Surrogate-model predictions

* film of I4/mcm Mo₂B (001) on P4/nmm LaSF (001): surrogate r²SCAN+rVV10 (remark: this method failed a lab check: work of separation) work of separation per unit area 2.6 J/m²
* film of P6̄m2 WC (101̄0) on I4/mmm SrGa₄ (112): surrogate r²SCAN+rVV10 work of separation per unit area 2.4 J/m²
* P-6m2 NbN(10-11) on R-3m SrSn2As2(0001): surrogate r²SCAN+rVV10 work of separation per unit area 1.64 J/m²
* film of P6₃/mmc Ti₂AlN (0001) on P6₃/mmc Ti (101̄1): surrogate r²SCAN+rVV10 work of separation per unit area 4.6 J/m²